Q: What does ML-r²SCAN give for tetragonal Ir18MgSb2YZn2 in #123?
A: The plasma frequency is 3.87 eV.

Q: What does ML-r²SCAN give for the neutral point defect Va_{N} in hexagonal GaMg3N3 in #182 (under nitrogen-rich conditions)?
A: The formation energy is 2.49 eV.